Properties predicted by machine learning for possibly hypothetical materials.

We ran ML-r²SCAN on Nd2MgIrO6 in P-1 (remark: 4f moments left out) and found that its logarithmic volume derivative of the magnetic moment is 0.17.

We ran ML-r²SCAN+rVV10 on Ni2HfTe3 in P21/m and found that its √⟨v_F²⟩ is 2.80 ×10⁵ m/s.

When Cr4SiS8 in R-3 is calculated with ML-r²SCAN shifted to the HSE06 gap, the ideal PCE at 0.5 μm absorber thickness (direct transitions only) is 24.1 %.

When La2MgZn4Al3 in P-4m2 is calculated with ML-r²SCAN, the ε″ (interband, 1.25 eV) is 23.8.

We ran ML-r²SCAN on K2SbI5 in C2 and found that its bandgap (r2SCAN, SOC not included) is 1.74 eV.

When the point defect V_{Se} in MgCdSe2 in I-42d is calculated with ML-DD-RSH-CAM (remark: further charges may be stable), the charge-state transition level (0/-) under the CBM is 0.01 eV.

When Ca3IrRu3 in C2/m is calculated with ML-r²SCAN, the DOS(EF) is 0.561 per eV per atom.

When Al3Zr11 in Immm is calculated with ML-r²SCAN, the spectral width of the hyperbolic regime is 0.000 eV.

When CrNbF6 in I4/mmm is calculated with ML-r²SCAN+U, the separation of the two highest valence bands in the VBM spin channel is 0.594 eV.

When AuCaMgGa in F-43m is calculated with ML-r²SCAN, the density of states at the Fermi energy is 0.393 per eV per atom.

When amorphous Ag61Zn20Sn19 oxide is calculated with ML-r²SCAN+rVV10 (remark: a learned potential made the glass), the average number of nearest neighbors per cation is 4.95.

When Ba12Ti4Te9N3 in I41/a is calculated with ML-r²SCAN, the phonon band center is 131 cm⁻¹.

When Cu3Nb4O12F2 in I-42m is calculated with ML-r²SCAN, the modulus of elasticity in tension is 223 GPa.

We ran ML-r²SCAN on Ca4AuTi in P4/mmm and found that its bulk/shear modulus ratio is 1.86.

We ran ML-r²SCAN on TiAl10FePt2 in Pmma and found that its density of states at the Fermi energy is 0.267 per eV per atom.

We ran ML-r²SCAN on Fe4Rh3Ir9 in Pm-3m and found that its min(E_non-FM) − EFM is -62 meV per magnetic atom.